Estimates from a network trained on simulations for known or invented materials

With ML-r2SCAN, from the Fermi surface, we obtain for orthorhombic CaCuIr (space group Imma, #74) a direction-averaged plasma frequency of 4.02 eV.

Calculations on CaPd4Sn6 (space group I-42m) with ML-r²SCAN yield an intraband plasma frequency of 3.76 eV.

With ML-r²SCAN, we obtain for orthorhombic manganese metal (Mn) (space group Cmcm, #63) an intraband plasma frequency of 3.60 eV.

With ML-r²SCAN, we obtain for tetragonal Pd4Ti3 (space group I4/mmm, #139) an intraband plasma frequency of 3.41 eV.

With ML-r2SCAN+rVV10, we obtain for Zr3Cr6Cu3P3S11 (space group C2/m) an intraband plasma frequency of 1.49 eV.

With ML-r²SCAN, we obtain for Ba2PdCo3 (space group R-3m) an intraband plasma frequency of 2.56 eV.

With ML-r2SCAN, from the Fermi surface, we obtain for tetragonal BaNb2O6Rb (space group P4/mmm, #123) a direction-averaged plasma frequency of 3.59 eV.

With ML-r²SCAN, we obtain for rhombohedral CrMn3Sc2 (space group R-3m, #166) an intraband plasma frequency of 2.49 eV.

With ML-r²SCAN, we obtain for rhombohedral BLa2Rh6Sn (space group R-3m, #166) an intraband plasma frequency of 2.79 eV.

Calculations on orthorhombic CuPY (space group Imm2, #44) with ML-r²SCAN yield an intraband plasma frequency of 3.36 eV.

Calculations on Y14V12Ge2Au6C9 (space group P-1) with ML-r²SCAN yield an intraband plasma frequency of 1.48 eV.

With ML-r2SCAN, from the Fermi surface, we obtain for face-centered cubic thulium a direction-averaged plasma frequency of 4.55 eV.

With ML-r²SCAN, we obtain for monoclinic CoGeTi (space group Cm, #8) an intraband plasma frequency of 1.23 eV.

With ML-r²SCAN, we obtain for tetragonal Co16CuIr3Ni12Pt4 (space group I4/mmm, #139) an intraband plasma frequency of 4.64 eV.

With ML-r²SCAN, we obtain for orthorhombic HfIrMg6Pd4Y6 (space group Fdd2, #43) an intraband plasma frequency of 2.33 eV.

Calculations on tetragonal HfIr4La2Si3 (space group P-4m2, #115) with ML-r²SCAN yield an intraband plasma frequency of 2.98 eV.

Calculations on tetragonal PtRh9Sb2 (space group P4/mmm, #123) with ML-r²SCAN yield an intraband plasma frequency of 3.39 eV.

With ML-r²SCAN, we obtain for orthorhombic Ag2AuPd3 (space group Cmmm, #65) an intraband plasma frequency of 5.81 eV.

With ML-r²SCAN, we obtain for Sc8Ni5Ga3 (space group Pm-3m) an intraband plasma frequency of 3.91 eV.

Calculations on hexagonal EuNi5 (space group P6/mmm, #191) with ML-r²SCAN yield an intraband plasma frequency of 3.96 eV.

Calculations on tetragonal In2LaPt2 (space group P4/nmm, #129) with ML-r²SCAN yield an intraband plasma frequency of 4.21 eV.

Calculations on monoclinic CuIr2Mg8 (space group C2/m, #12) with ML-r²SCAN yield an intraband plasma frequency of 4.61 eV.

Calculations on orthorhombic Cu2SiZr (space group Cmcm, #63) with ML-r²SCAN yield an intraband plasma frequency of 3.39 eV.

With ML-r²SCAN, we obtain for orthorhombic CrSn6Sr2 (space group Amm2, #38) an intraband plasma frequency of 3.33 eV.